Surrogate-model predictions

crystal & method & remark & result \\
\hline
MoGe2(001)/ZnSiO3(110) interface & surrogate r2SCAN+rVV10 & this method failed a lab check: work of separation & work of separation (WoS) 1.36 J m-2 \\
P63/mmc Ti2GaN(0001) on P63/mmc Ti3AlC2(0001) & surrogate r2SCAN+rVV10 & - & work of separation (WoS) 4.85 J m-2 \\
IrF3(10-14)/cubic ZrO2(110) interface & surrogate r2SCAN+rVV10 & - & work of separation (WoS) 2.99 J m-2 \\
film of Re(0001) on ReB2(11−20) & surrogate r2SCAN+rVV10 & this method has passed no lab check, and failed one on pairs that react & interfacial cleavage energy 5.48 J m-2 \\
Imm2 Cu2GeTe3(121) on Cmcm YSi(111) & surrogate r2SCAN+rVV10 & - & work of separation (WoS) 1.45 J m-2 \\
Fd-3m SrPd2(100) on P63/mmc Tm(10-10) & surrogate r2SCAN+rVV10 & - & work of separation (WoS) 3.04 J m-2 \\
Fd-3m YNi2(110) on P2/c Lu2WO6(001) & surrogate r2SCAN+rVV10 & this method failed a lab check: work of separation & work of separation (WoS) 2.75 J m-2 \\
CuAu(001)/PrB6(111) interface & surrogate r2SCAN+rVV10 & - & work of separation (WoS) 2.5 J m-2 \\
PrOI(001)/BiInO3(110) interface & surrogate r2SCAN+rVV10 & - & work of separation (WoS) 0.22 J m-2 \\
Ta(110)/NaCl(110) interface & surrogate r2SCAN+rVV10 & this method failed a lab check: work of separation & work of separation (WoS) 0.58 J m-2 \\
film of Al3Sc(111) on NiSi2(111) & surrogate r2SCAN+rVV10 & this method has passed no lab check, and failed one on pairs that react & interfacial cleavage energy 2.16 J m-2 \\
CuAu(001)/TiTc(111) interface & surrogate r2SCAN+rVV10 & - & work of separation (WoS) 4.24 J m-2 \\
Sc5Si3(10-10)/Al(100) interface & surrogate r2SCAN+rVV10 & - & work of separation (WoS) 2.57 J m-2 \\
β-Co(100)/YPt3(111) interface & surrogate r2SCAN+rVV10 & - & work of separation (WoS) 3.38 J m-2 \\
P4/mmm PdHg(110) on C2/m NbAs2(001) & surrogate r2SCAN+rVV10 & - & work of separation (WoS) 2.05 J m-2 \\
Bi(0001) on PdSi(111) (MnP structure) & surrogate r2SCAN+rVV10 & this method has passed no lab check, and failed one on pairs that react & interfacial cleavage energy 1 J m-2 \\
P21/m ZrTe3(001) on Cmcm FeAl6(001) & surrogate r2SCAN+rVV10 & - & work of separation (WoS) 0.82 J m-2 \\
LaMg(110)/B6O(01-12) interface & surrogate r2SCAN+rVV10 & this method failed a lab check: work of separation & work of separation (WoS) 3.44 J m-2 \\
AgMg(110) on W-ended W2B(001) (CuAl2 structure) & surrogate r2SCAN+rVV10 & this method has passed no lab check, and failed one on pairs that react & interfacial cleavage energy 3.25 J m-2 \\
ZrTe2(0001)/CuInSe2(101) interface & surrogate r2SCAN+rVV10 & this method failed a lab check: work of separation & work of separation (WoS) 0.25 J m-2 \\
NbAs(001)/LaMg(111) interface & surrogate r2SCAN+rVV10 & - & work of separation (WoS) 3.05 J m-2 \\
film of Sr(001) on IrSi(011) & surrogate r2SCAN+rVV10 & this method has passed no lab check, and failed one on pairs that react & interfacial cleavage energy 2.24 J m-2 \\
film of Mg(0001) on LiF(001) & surrogate r2SCAN+rVV10 & this method failed a lab check: a work of adhesion's change between two substrates & interfacial cleavage energy 0.22 J m-2 \\
R-3m Bi2Se3(0001) on P-31m SrSb2O6(11-20) & surrogate r2SCAN+rVV10 & - & work of separation (WoS) 0.29 J m-2 \\
P63/mcm Ta5N6(0001) on Fd-3m LiGa(100) & surrogate r2SCAN+rVV10 & - & work of separation (WoS) 2.46 J m-2 \\
Ta6S(10-1)/Ti2AlC(0001) interface & surrogate r2SCAN+rVV10 & - & work of separation (WoS) 4.02 J m-2 \\
film of Ca(111) on α-silicon nitride-type Si3N4(10−10) & surrogate r2SCAN+rVV10 & this method failed its lab check & interfacial cleavage energy 2.81 J m-2 \\
SrPd5(10-10)/RbHoO2(10-11) interface & surrogate r2SCAN+rVV10 & this method failed a lab check: work of separation & work of separation (WoS) 1.02 J m-2 \\
Pm-3m TiRu(110) on F-43m GaP(110) & surrogate r2SCAN+rVV10 & this method failed a lab check: work of separation & work of separation (WoS) 2.96 J m-2 \\
P4/mmm MnIr(110) on I4/mcm Ir3Si(001) & surrogate r2SCAN+rVV10 & - & work of separation (WoS) 5.85 J m-2 \\
Sr4P2O(001)/NaF(100) interface & surrogate r2SCAN+rVV10 & - & work of separation (WoS) 0.5 J m-2 \\
P-62m TaN(10-10) on Pm-3m LaAlO3(110) & surrogate r2SCAN+rVV10 & this method failed a lab check: work of separation & work of separation (WoS) 3.01 J m-2 \\